Estimated by a model fitted to DFT

| Compound | Space group | System | Method | Remark | Result |
|---|---|---|---|---|---|
| diamond (C) | - | defect pair of a hafnium substitutional and the nickel interstitial (Hf_C–Ni_i) | ML-HSE06 | shallow levels aren't counted | E(+2/+1) - E_VBM 0.46 eV |
| zinc-blende InP | #216 | defect pair of a phosphorus antisite on the indium site and a titanium-for-indium substitution (P_In–Ti_In) | ML-HSE06 | shallow levels aren't counted | E(+3/+2) - E_VBM 0.44 eV |
| wurtzite GaN | - | defect pair of a fluorine-for-nitrogen substitution and a niobium-for-gallium substitution (F_N–Nb_Ga) | estimated HSE06 | shallow levels aren't counted | E(+2/+1) - E_VBM 2.35 eV |
| baddeleyite-type HfO2 | - | defect pair of a nitrogen-for-oxygen substitution and a vacancy on the hafnium sublattice (N_O–V_Hf) | ML-estimated HSE06 | shallow levels aren't counted | E(+1/−2) - E_VBM 2.68 eV |
| cubic CaF2 | - | defect pair of a silver-for-calcium substitution and a niobium-for-calcium substitution (Ag_Ca–Nb_Ca) | ML-estimated HSE06 | shallow levels aren't counted | E(+2/+1) - E_VBM 3.57 eV |
| alpha-quartz SiO2 | P3221 | Nb on Si's site next to interstitial Cu | ML-estimated HSE06 | shallow levels aren't counted | E(−1/−2) - E_VBM 7.24 eV |
| w-AlN | - | defect pair of an oxygen-for-nitrogen substitution and the iron interstitial (O_N–Fe_i) | ML-HSE06 | shallow levels aren't counted | E(+2/+1) - E_VBM 2.47 eV |
| monoclinic ZrO2 | - | defect pair of a carbon-for-oxygen substitution and the manganese interstitial (C_O–Mn_i) | ML-HSE06 | shallow levels aren't counted | E(+3/+1) - E_VBM 2.49 eV |
| zinc-blende ZnSe | #216 | defect pair of a scandium-for-zinc substitution and a vacancy on the zinc sublattice (Sc_Zn–V_Zn) | ML-estimated HSE06 | shallow levels aren't counted | E(+1/0) - E_VBM 0.32 eV |
| ceria (CeO2) | #225 | defect pair of an aluminum-for-cerium substitution and a silicon-for-cerium substitution (Al_Ce–Si_Ce) | estimated HSE06 | shallow levels aren't counted | E(+1/0) - E_VBM 1.03 eV |
| alpha-Al2O3 | - | defect pair of a niobium-for-aluminum substitution and a silicon-for-aluminum substitution (Nb_Al–Si_Al) | ML-estimated HSE06 | shallow levels aren't counted | E(+2/+1) - E_VBM 4.59 eV |
| diamond cubic Si | Fd-3m | Ag on Si's site next to P on Si's site | ML-estimated HSE06 | shallow levels aren't counted | E(0/−1) - E_VBM 0.85 eV |
| β-Ga2O3 | - | defect pair of a vacancy on the gallium sublattice and the cobalt interstitial (V_Ga–Co_i) | ML-HSE06 | shallow levels aren't counted | E(+2/+1) - E_VBM 0.99 eV |
| cubic In2O3 | - | defect pair of a molybdenum-for-indium substitution and the potassium interstitial (Mo_In–K_i) | surrogate HSE06 | shallow levels aren't counted | E(+4/+3) - E_VBM 1.27 eV |
| rutile TiO2 | - | defect pair of a magnesium-for-titanium substitution and the potassium interstitial (Mg_Ti–K_i) | ML-estimated HSE06 | shallow levels aren't counted | E(+1/−1) - E_VBM 0.43 eV |
| zinc-blende SiGe | F-43m | Sb on Si's site next to interstitial H, an ordered alloy | estimated HSE06 | shallow levels aren't counted | E(+2/0) - E_VBM 0.06 eV |
| ordered Hf0.5Zr0.5O2 | #7 | defect pair of a scandium-for-hafnium substitution and a selenium-for-oxygen substitution (Sc_Hf–Se_O), ordered alloy | estimated HSE06 | shallow levels aren't counted | E(−1/−3) - E_VBM 5.57 eV |
| 4H-SiC | - | defect pair of a palladium-for-silicon substitution and a tin-for-silicon substitution (Pd_Si–Sn_Si) | ML-predicted HSE06 | shallow levels aren't counted | E(−1/−2) - E_VBM 2.41 eV |
| BN | F-43m | Cl on N's site next to Na on B's site | ML-estimated HSE06 | shallow levels aren't counted | E(0/−1) - E_VBM 5.62 eV |
| 3C-GaP | - | defect pair of a sulfur-for-phosphorus substitution and the potassium interstitial (S_P–K_i) | ML-estimated HSE06 | shallow levels aren't counted | E(+2/0) - E_VBM 2.06 eV |
| InGaZnO4 | #10 | defect pair of a lanthanum-for-gallium substitution and a strontium-for-zinc substitution (La_Ga–Sr_Zn), ordered alloy | estimated HSE06 | shallow levels aren't counted | E(+2/+1) - E_VBM 0.06 eV |
| cubic Sc2O3 | Ia-3 | Mg on Sc's site next to interstitial F | ML-predicted HSE06 | shallow levels aren't counted | E(0/−1) - E_VBM 1.57 eV |
| zinc-blende GaSb | - | defect pair of a fluorine-for-antimony substitution and the hydrogen interstitial (F_Sb–H_i) | estimated HSE06 | shallow levels aren't counted | E(+1/−1) - E_VBM 0.53 eV |
| sinoite (Si2N2O) | - | defect pair of a chlorine-for-oxygen substitution and a rhenium-for-silicon substitution (Cl_O–Re_Si) | ML-estimated HSE06 | shallow levels aren't counted | E(−2/−3) - E_VBM 6.5 eV |